Estimated by a model fitted to DFT

## monoclinic HfO2 (P21/c), C on O's site next to W on Hf's site
ML-estimated HSE results
remark: shallow levels aren't counted
(8+/6+) defect level above the top of the valence band: 1.33 eV

## zircon-type hafnium silicate, (P_Hf–Nb_Si) defect complex
surrogate HSE results
remark: shallow levels aren't counted
(0/−) defect level above the top of the valence band: 4.92 eV

## sinoite (disilicon dinitride oxide), (S_N–Mo_Si) defect complex
ML-predicted HSE results
pair binding energy (positive if bound) for Mo_Si (q = -2) + S_N (q = -1) ⇌ (Mo_Si-S_N) (q = -3): 0.13 eV

## wurtzite ZnO (P63mc), Re on Zn's site next to interstitial Mn
ML-predicted HSE results
remark: shallow levels aren't counted
(2+/+) defect level above the top of the valence band: 1.83 eV

## GeO2 (P42/mnm), Te migration by the interstitial mechanism, rutile, charge 0
ML-predicted r²SCAN results
migration barrier: 0.76 eV

## C (Fd-3m), S on C's site next to interstitial Be
ML-estimated HSE results
remark: shallow levels aren't counted
(+/0) defect level above the top of the valence band: 3.38 eV

## zinc-blende ZnSe (#216), (Zn_Se–F_Se) defect complex
ML-HSE results
pair binding energy (positive if bound) for neutral pair from neutral constituents: 1.14 eV

## θ-alumina, diffusion of interstitial As, q = +5
surrogate r²SCAN results
migration barrier: 2.21 eV

## alpha-beryllium oxide, (O_i–Ba_Be) defect complex
ML-HSE results
remark: shallow levels aren't counted
(2+/+) defect level above the top of the valence band: 0.7 eV

## bixbyite In2O3 (Ia-3), Ca on In's site next to Fe on In's site
surrogate HSE results
pair binding energy (positive if bound) for Ca_In (q = -1) + Fe_In (q = 0) ⇌ (Ca_In-Fe_In) (q = -1): 0.11 eV

## wurtzite aluminum nitride, (C_Al–Ag_Al) defect complex
estimated HSE results
pair binding energy (positive if bound) for neutral pair from neutral constituents: 4.32 eV

## bixbyite yttrium oxide, diffusion of interstitial B, q = -1
ML-HSE results
migration barrier: 1.86 eV

## cuprous oxide (#224), (Zn_Cu–Hf_Cu) defect complex
ML-estimated HSE results
pair binding energy (positive if bound) for p-type limit, EF = Ev: -0.21 eV

## wurtzite gallium nitride (#186), (Cd_Ga–Ba_Ga) defect complex
ML-predicted HSE results
remark: shallow levels aren't counted
(−/2−) defect level above the top of the valence band: 1.68 eV

## zinc-blende gallium phosphide, (N_i–Be_Ga) defect complex
ML-predicted HSE results
pair binding energy (positive if bound) for neutral pair from neutral constituents: 1.51 eV

## 4H-silicon carbide, (F_i–V_C) defect complex
ML-predicted HSE results
pair binding energy (positive if bound) for neutral pair from neutral constituents: 4.31 eV

## rutile SnO2 (P42/mnm), I on O's site next to Ti on Sn's site
estimated HSE results
pair binding energy (positive if bound) for I_O (q = +3) + Ti_Sn (q = +1) ⇌ (I_O-Ti_Sn) (q = +4): 0.63 eV

## HZO (#7), (C_i–As_Hf) defect complex, ordered mixed crystal
ML-predicted HSE results
pair binding energy (positive if bound) for EF = Ev + Eg/2: 1.31 eV

## hexagonal La2O3 (P-3m1), Ge on La's site next to interstitial Na
surrogate HSE results
remark: shallow levels aren't counted
(2+/0) defect level above the top of the valence band: 3.31 eV

## zinc-blende GeSi (#216), (Fe_i–Sb_Si) defect complex, ordered mixed crystal
ML-HSE results
remark: shallow levels aren't counted
(2+/+) defect level above the top of the valence band: 0.16 eV

## β-gallium oxide, diffusion of interstitial Bi, q = +3
surrogate r²SCAN results
migration barrier: 1.31 eV

## α-quartz silica (#154), (Li_i–H_i) defect complex
ML-predicted HSE results
pair binding energy (positive if bound) for H_i (q = +1) + Li_i (q = +1) ⇌ (H_i-Li_i) (q = +2): -1.15 eV

## diamond cubic silicon, (Na_i–Mo_Si) defect complex
surrogate HSE results
remark: shallow levels aren't counted
(2+/+) defect level below the bottom of the conduction band: 0.81 eV

## zinc-blende gallium antimonide, (Fe_i–V_Sb) defect complex
estimated HSE results
pair binding energy (positive if bound) for neutral pair from neutral constituents: 1.2 eV

## zinc-blende GaAs (F-43m), C on Ga's site next to Ta on Ga's site
ML-estimated HSE results
pair binding energy (positive if bound) for neutral pair from neutral constituents: 0.48 eV

## zinc-blende indium phosphide, (H_i–La_In) defect complex
ML-HSE results
pair binding energy (positive if bound) for La_In (q = 0) + H_i (q = +1) ⇌ (La_In-H_i) (q = +1): 0.27 eV

## beta-silicon nitride, (Ta_Si–Sn_Si) defect complex
estimated HSE results
pair binding energy (positive if bound) for Sn_Si (q = -2) + Ta_Si (q = -1) ⇌ (Sn_Si-Ta_Si) (q = -3): 0.04 eV

## rhombohedral perovskite lanthanum aluminate, (Y_La–Sr_Al) defect complex
ML-estimated HSE results
pair binding energy (positive if bound) for Sr_Al (q = +2) + Y_La (q = 0) ⇌ (Sr_Al-Y_La) (q = +2): 0.39 eV

## fluorite-type cobalt disilicide, Be–vacancy pair moving on the Si sublattice
estimated r²SCAN results
migration barrier: 1.47 eV

## TiO2 (P42/mnm), W migration by the interstitial mechanism, rutile, charge +3
ML-predicted r²SCAN results
migration barrier: 1.76 eV

## zirconium silicate (#141), (Cr_i–N_O) defect complex
surrogate HSE results
pair binding energy (positive if bound) for neutral pair from neutral constituents: 3.22 eV

## fcc aluminum, Ni–vacancy pair moving on the Al sublattice
estimated r²SCAN results
migration barrier: 0.93 eV